Estimated by a model fitted to DFT

formula & system & functional & remark & result \\
\hline
monoclinic HfO2 & Ti on Hf's site next to interstitial Mn & estimated HSE06 & shallow levels aren't counted & thermodynamic 0/-1 level above the valence band 3.81 eV \\
4H-SiC & nearest-neighbor pair of a K_i interstitial and interstitial C & ML-estimated HSE06 & - & defect-pair binding energy for C_i(-1) + K_i(+1) → C_i–K_i(0) 1.4 eV \\